Output of a DFT surrogate

CdHg2S3 (space group Cmc2_1), (1 0 0) facet
functional: ML-r2SCAN+rVV10
valence band maximum below the vacuum level: 5.93 eV

Sr2H3Cl (space group P-3m1), (10-11) surface
functional: ML-DFT-r2SCAN
valence band maximum below the vacuum level: 4.10 eV

GeCaSe2 (space group Pmn2_1), (0 1 0) facet
functional: ML-DFT-r2SCAN
valence band maximum below the vacuum level: 4.85 eV

K4Ag2P2PdS10 (space group P2_1), (1 0 0) facet
functional: ML-r2SCAN+rVV10
valence band maximum below the vacuum level: 4.78 eV

PdSe2 (space group C2/c), (1 0 1) facet
functional: ML-r2SCAN+rVV10
valence band maximum below the vacuum level: 5.42 eV

Si4O7Te (space group Cm), (0 1 0) facet
functional: ML-r2SCAN+rVV10
valence band maximum below the vacuum level: 6.23 eV

AgScTe2 (space group P1), (011) surface
functional: ML-r2SCAN+rVV10
valence band maximum below the vacuum level: 5.32 eV

Rb3AlO3 (space group P6_3/m), (10-10) facet
functional: ML-DFT-r2SCAN
valence band maximum below the vacuum level: 2.68 eV

Na2SnP2 (space group Ibam), (010) surface
functional: ML-r2SCAN+rVV10
valence band maximum below the vacuum level: 3.98 eV

LiAuF5 (space group P-1), (1 1 0) facet
functional: ML-DFT-r2SCAN
valence band maximum below the vacuum level: 8.95 eV

ordered In0.25Ga0.5Al0.25Sb (space group I-42m), (3 0 1) facet
functional: ML-r2SCAN+rVV10
valence band maximum below the vacuum level: 4.82 eV

BeGeO3 (space group P-1), (0 1 -2) facet
functional: ML-DFT-r2SCAN
valence band maximum below the vacuum level: 7.80 eV